cubic RhSi(111) contact on monoclinic TaON(100) / ML-r²SCAN+rVV10 with HSE06 band edges (remark: this method failed a lab check) / Schottky barrier height for electrons 0.36 eV
cubic Au(100) contact on trigonal MgCl₂(0001) / ML-r²SCAN+rVV10 with HSE06 band edges (remark: this method failed a lab check) / Schottky barrier height for electrons 2.58 eV
cubic Na(110) contact on monoclinic SrBiO₃(101̄) / ML-r²SCAN+rVV10 with HSE06 band edges (remark: this method failed a lab check) / Schottky barrier height for electrons -0.09 eV
cubic LaTe(100) contact on hexagonal AlN(101̄0), lattice match 2 / ML-r²SCAN+rVV10 with HSE06 band edges (remark: this method failed a lab check) / Schottky barrier height for electrons 2.18 eV
I4/mcm Nb5Si3(110) on P4mm PbTiO3(100) / ML-r²SCAN+rVV10 with HSE06 band edges (remark: this method failed a lab check) / Schottky barrier height for electrons 0.29 eV
cubic NbN(100) contact on tetragonal Sr₂TiO₄(001) / ML-r²SCAN+rVV10 with HSE06 band edges (remark: this method failed a lab check) / Schottky barrier height for electrons 0.05 eV
cubic Pd(110) contact on tetragonal HgI₂(001), lattice match 2 / ML-r²SCAN+rVV10 with HSE06 band edges (remark: this method failed a lab check) / Schottky barrier height for electrons 0.36 eV
hexagonal Ti₃Al(101̄0) contact on cubic BAs(100), lattice match 2 / ML-r²SCAN+rVV10 with HSE06 band edges (remark: this method failed a lab check) / Schottky barrier height for electrons 1.10 eV
cubic SrMg(100) contact on orthorhombic BeAl₂O₄(100) / ML-r²SCAN+rVV10 with HSE06 band edges (remark: this method failed a lab check) / Schottky barrier height for electrons 3.47 eV
cubic Pt(111) contact on hexagonal Na₃As(101̄0) / ML-r²SCAN+rVV10 with HSE06 band edges (remark: this method failed a lab check) / Schottky barrier height for electrons -0.10 eV
R-3m Sb(0001) on Pm-3m K3OI(100) / ML-r²SCAN+rVV10 with HSE06 band edges (remark: this method failed a lab check) / Schottky barrier height for electrons 0.75 eV
Pm-3m Pd3Sn(100) on P63/mmc CuAlO2(10-10) / ML-r²SCAN+rVV10 with HSE06 band edges (remark: this method failed a lab check) / Schottky barrier height for electrons 1.72 eV
tetragonal TiAl₃(112) contact on orthorhombic PbZrO₃(001) / ML-r²SCAN+rVV10 with HSE06 band edges (remark: this method failed a lab check) / Schottky barrier height for electrons 0.43 eV
tetragonal TiAl₃(001) contact on monoclinic Ca₃V₂O₈(112̄) / ML-r²SCAN+rVV10 with HSE06 band edges (remark: this method failed a lab check) / Schottky barrier height for electrons 0.63 eV
Fd-3m LaRu2(111) on Fm-3m K2O(111) / ML-r²SCAN+rVV10 with HSE06 band edges (remark: this method failed a lab check) / Schottky barrier height for electrons 0.44 eV
tetragonal Gd₂BiO₂(101) contact on cubic TbN(100) / ML-r²SCAN+rVV10 with HSE06 band edges (remark: this method failed a lab check; 4f levels left out) / Schottky barrier height for electrons -0.15 eV